Machine-learning estimates, not calculations

We ran surrogate HSE on the K-La pair (K(i)–La(Hf)) in monoclinic hafnia (space group P2_1/c) and found that its binding energy Eb for La(Hf)[-] + K(i)[-] → (La(Hf)-K(i))[2-] (positive means attraction) is 0.14 eV. When the F-Sn pair (F(i)–Sn(Ge)) in diamond-cubic germanium is calculated with estimated HSE, the binding energy Eb for Sn(Ge)[0] + F(i)[-] → (Sn(Ge)-F(i))[-] (positive means attraction) is -0.01 eV. We ran estimated HSE on a pair made of a vanadium interstitial and an Al vacancy defect in α-aluminum oxide (space group R-3c) and found that its binding energy Eb for Vac(Al)[3-] + vanadium(i)[2+] → (Vac(Al)-vanadium(i))[-] (positive means attraction) is 4.05 eV. When the Ti-Sn pair (Ti(Ga)–Sn(Ga)) in zinc blende gallium arsenide (space group F-43m) is calculated with surrogate HSE, the binding energy Eb for Sn(Ga)[+] + Ti(Ga)[+] → (Sn(Ga)-Ti(Ga))[2+] (positive means attraction) is -0.26 eV. When the O-O pair (O(i)–O(N)) in wurtzite gallium nitride is calculated with ML-estimated HSE, the binding energy Eb for neutral defects (positive means attraction) is 1.36 eV. When the Te-Pd pair (Te(Si)–Pd(Si)) in diamond cubic silicon (space group Fd-3m) is calculated with ML-predicted HSE, the binding energy Eb for Pd(Si)[0] + Te(Si)[2+] → (Pd(Si)-Te(Si))[2+] (positive means attraction) is 0.85 eV. We ran ML-estimated HSE on the Ru-P pair (Ru(C)–P(Si)) in 4H-silicon carbide and found that its binding energy Eb for neutral defects (positive means attraction) is 1.97 eV. When the I-Cl pair (I(N)–Cl(N)) in hexagonal boron nitride is calculated with ML-predicted HSE, the binding energy Eb for Cl(N)[0] + I(N)[0] → (Cl(N)-I(N))[0] (positive means attraction) is 0.87 eV.